Neural-network predictions for known or invented materials.

[ML-r²SCAN+U and HSE06] AgFe₂F₈·2H₂O (space group C2/c): electronic permittivity = 2.5
[ML-HSE06, on the structure from r²SCAN+U] iron cobalt titanium oxide FeCo₃Ti₄O₁₂ (space group P4mm): electronic permittivity = 5.4
[ML-DFT-HSE06] TlIF₄ (space group R3m): electronic permittivity = 2.8
[ML-r²SCANh] titanium tungsten oxide TiWO₄ (space group P-42₁m): electronic permittivity = 9
[ML-DFT-r2SCAN] Ac₂Co₂O₃Se₂ (space group I4/mmm): electronic permittivity = 6.5
[ML-r²SCAN and r²SCAN+rVV10] DyBr₂Cl (space group C2/m): electronic permittivity = 3.2
[ML-DFT-HSE06] cesium cerium telluride Cs₂Ce₂Te₅ (space group Cmce): electronic permittivity = 10
[ML-DFT-r2SCAN] Na2Ga2Ge5As8 (space group Fmmm): electronic permittivity by r2SCAN = 11
[ML-r²SCAN and r²SCAN+rVV10] thallium selenide Tl₂Se₅ (space group C2/m): electronic permittivity = 14
[ML-DFT-HSE06] Ca₅GeP₂ (space group P2₁/c): electronic permittivity = 9
[ML-DFT-HSE06] samarium gadolinium scandium oxide SmGd₃Sc₄O₁₂ (space group R-3): electronic permittivity = 4.0
[ML-DFT-HSE06] Ca₂AlTiSi₂O₉F (space group P1): electronic permittivity = 3.1
[ML-r²SCAN+U and HSE06] Na₉Li₃Al₄Cr₄O₂₀ (space group Pna2₁): electronic permittivity = 2.8
[ML-r²SCANh] ZnTeS₃ (space group Pnma): electronic permittivity = 7.4
[ML-DFT-r2SCAN] calcium gallium oxide Ca₁₂Ga₁₄O₃₃ (space group I-4): electronic permittivity = 3.0
[ML-DFT-HSE06] SrCa3Ti6O16 (space group P-1): electronic permittivity = 4.3
[ML-DFT-HSE06] RaMg2Sn2O7 (space group I4/mmm): electronic permittivity = 3.7
[ML-DFT-r2SCAN] MgS2O3 (space group Pnma): electronic permittivity by r2SCAN = 3.1
[ML-DFT-r2SCAN] BaZn₃(CO₃)₄ (space group P321): electronic permittivity by r2SCAN = 3.0
[ML-DFT-r2SCAN] Y4Al4O11 (space group P1): electronic permittivity = 4.7
[ML-DFT-HSE06] manganese tin oxide Mn₂Sn₂O₅ (space group P-1): electronic permittivity = 5.2
[ML-r²SCANh] gallium hafnium nitride GaHf₃N₅ (space group P4/ncc): electronic permittivity = 7.2
[ML-DFT-HSE06] Zn(BrO₃)₂ (space group P2₁): electronic permittivity = 3.1
[ML-DFT-HSE06] barium titanium zinc oxide Ba₄TiZn₂O₈ (space group P2): electronic permittivity = 3.7
[ML-DFT-HSE06] CsYS2 (space group P-1): electronic permittivity = 4.4
[ML-HSE06, on the structure from r²SCAN] Rb4Zn3Cd2SnO8 (space group R3m): electronic permittivity in HSE06 = 3.5
[ML-DFT-r2SCAN] GeNb₂O₇ (space group I4/mcm): electronic permittivity by r2SCAN = 5.2
[ML-DFT-r2SCAN] BaCa₂GeS₄ (space group P2₁/c): electronic permittivity by r2SCAN = 5.4
[ML-DFT-HSE06] thallium potassium manganese fluoride TlK₂Mn₂F₇ (space group I4/mmm): electronic permittivity = 2.4
[ML-DFT-HSE06] calcium gallium chromium oxide Ca₄Ga₆CrO₁₆ (space group I-4): electronic permittivity = 2.9
[ML-r²SCAN and r²SCAN+rVV10] AgGaTeSe (space group P2₁2₁2₁): electronic permittivity = 9
[ML-DFT-HSE06] manganese aluminum cobalt sulfide MnAl₈Co₃S₁₆ (space group Pm): electronic permittivity = 6.0